ML-DFT (r2SCAN) gives GaCrP2 in Pmc21 a ħω_p of 1.8 eV.
an ML model of a dielectric-dependent hybrid with spin–orbit coupling gives the interface of Ba$_{0.5}$Sr$_{0.5}$Hf$_{0.5}$Ti$_{0.5}$O$_{3}$ with SrSnO$_{3}$, (001) orientation, at the in-plane lattice constant of SmScO$_{3}$ (remark: this method failed a lab check) a valence-band edge of the first layer above that of the second layer of 0.5 eV.
ML-r2SCAN+rVV10 gives Bi$_{6}$Sn$_{2}$Al$_{2}$SrSe$_{10}$S$_{6}$ in C2 a conduction-band effective mass of 0.6 mₑ.
ML-r2SCAN+U predicts that Ag$_{3}$AlScF$_{9}$ in Pnma has a formation energy from the elements of -2.9 eV per atom.
ML-r2SCAN with HSE06 band edges gives a W$_{5}$Si$_{3}$/Si(110) Schottky contact, with In segregation (remark: this method failed a lab check) an n-type barrier height of 0.5 eV.
ML-DFT (r2SCAN) predicts that HfMnP2S8 in C2/c has a bulk modulus B$_{0}$ of 17 GPa.
ML-r2SCAN with HSE06's shift gives a-(ZnO)$_{0.544}$(WO$_{3}$)$_{0.277}$(GeO$_{2}$)$_{0.154}$(In$_{2}$O$_{3}$)$_{0.026}$ (remark: a learned potential made the glass; this method failed a lab check) an estimated Tauc gap energy E$_{T}$ of 4.0 eV.
ML-DFT (r2SCAN) predicts that Ti$_{32}$GaO$_{16}$ in R3m has a shear modulus μ of 116 GPa.
ML-r2SCAN+rVV10 gives R-3m PtCoO2(01-12) on Pnma CsPbBr3(010) (remark: this method failed a lab check) a work of separation W$_{sep}$ of 0.8 J/m^2.
ML-r2SCAN+rVV10 predicts that HgB$_{2}$Se$_{2}$S$_{2}$ in C2 has a hole effective mass m$_{h}$* of 0.8 mₑ.
ML-r2SCAN+rVV10 gives SmTl$_{9}$Te$_{6}$(0 0 1) in I4/m (remark: 4f levels left out) an ionization potential (IP) of 4.5 eV.
ML-r2SCAN+rVV10 gives InLa$_{6}$Sb in P4/mmm an estimated bandgap energy of 0.0 eV.
an ML model of a learned potential gives amorphous Ge39Al20S24Te17 a specific mass of 4.0 g/cm3.
ML-DFT (r2SCAN) gives ZrLu$_{3}$N$_{4}$ in Cmmm a shear modulus μ of 166 GPa.
ML-DFT (r2SCAN) predicts that Ta$_{2}$CaSb$_{2}$O$_{9}$(0001) in R-3m has a surface energy σ of 0.2 J/m^2.
ML-r2SCAN+rVV10 gives a-Y$_{0.6}$Hf$_{0.4}$O$_{0.94}$N$_{0.506}$ (remark: a learned potential made the glass) a gravimetric density of 6.9 g/cm3.
ML-DFT (r2SCAN) gives a-(SiO$_{2}$)$_{0.56}$(Al$_{2}$O$_{3}$)$_{0.18}$(P$_{2}$O$_{5}$)$_{0.153}$(BaO)$_{0.107}$ (remark: a learned potential made the glass) a static relative permittivity ε$_{r}$ of 5.3.
ML-r2SCAN+rVV10 predicts that a-(ZrO$_{2}$)$_{0.6}$(HfO$_{2}$)$_{0.21}$(SiO$_{2}$)$_{0.19}$ (remark: a learned potential made the glass) has a gravimetric density of 5.7 g/cm3.
ML-r2SCAN+rVV10 gives 2L-MnS$_{2}$ (remark: this method failed a lab check) an ideal work of separation of 0.30 J/m^2.
ML-r2SCAN+rVV10 predicts that cubic BaF$_{2}$(110) covered by tetragonal Ta$_{3}$B$_{2}$(110), lattice match 2 (remark: this method failed a lab check) has a work of separation W$_{sep}$ of 1.0 J/m^2.
ML-r2SCAN+rVV10 gives I4/m Ta4N5(100) on I4/mmm Ba2ZnN2(001), fit 3 (remark: this method failed a lab check) a work of separation W$_{sep}$ of 1.6 J/m^2.
ML-DFT (r2SCAN) gives ZnCa$_{2}$Cl$_{6}$ in P2$_{1}$/c a bulk modulus B$_{0}$ of 25 GPa.
ML-r2SCAN+rVV10 gives rhombohedral GeTe(11-20) covered by orthorhombic Ir$_{2}$Si(010) (remark: this method failed a lab check) a work of separation W$_{sep}$ of 2.3 J/m^2.
ML-r2SCAN+rVV10 with HSE06 band edges gives 1L WSe$_{2}$/NiTe$_{2}$ (remark: this method failed a lab check) an n-type barrier height of 1.1 eV.